Approximate values: calculated results with some random noise added.

In this work, the migration barrier (in all three dimensions) for diffusion of interstitial La in ordered zinc blende SiGe (q = +3) (remark: In r2SCAN, at the highest saddle, a mostly empty level lies below the host's valence edge, so the defect may not quite hold this charge there; At the highest saddle the closed shell isn't the lowest electronic state) at the approximate r2SCAN level is 0.9 eV.
For Ga for Si in the film (site 1, with 2 Ti and 4 Si as neighbours) at a contact of amorphous Ti0.50Si0.50 on Si, sample 6, the shift of the electron barrier at the approximate r2SCAN (VASP, relaxed) level of theory is about 0.02 eV.
Q: What is the approximate HSE06 metastable transition level below conduction band (+3/+2) for Al on La's site next to N on O's site in hexagonal La2O3 (P-3m1)? A: about 3.8 eV.
We consider diffusion of interstitial Au in ordered ferroelectric HfZrO4 (q = -1) (remark: In r2SCAN a form with the displaced host atom further from the guest, or the host further rearranged, lies up to 0.1 eV below the lowest compact form), for which the approximate HSE06 migration barrier (along [1 0 0]) is 1.56 eV.
Applied to a Ga dopant on a Zr site next to a Sr dopant on a Zr site (Ga_Zr–Sr_Zr) in monoclinic ZrO2 (remark: the host may rearrange around Ga_Zr–Sr_Zr(-1)), approximate HSE06 gives the transition level above valence band (-1/-3) as about 1.7 eV.
For the binding energy (positive if they attract) (between neutral defects) of a B dopant on a Si site next to a F dopant on an O site (B_Si–F_O) in alpha-quartz SiO2 (remark: the host may rearrange around F_O(0)), approximate HSE06 yields about 6.58 eV.
